| Compound | Symmetry | Functional | Energy of formation [eV per atom] |
|---|---|---|---|
| Mg₃UN₄ (magnesium uranium nitride) | P-62m | ML-DFT (r2SCAN) | -1.18 |
| SiCu4P2 | R-3m | ML-DFT (r2SCAN) | 0.01 |
| intermetallic Ba₄Sc₃Al₃Au₂ | I-4m2 | ML-DFT (r2SCAN) | -0.39 |
| YMgPt₂Si₂ (yttrium magnesium platinum silicide) | P-3m1 | ML-DFT (r2SCAN) | -1.04 |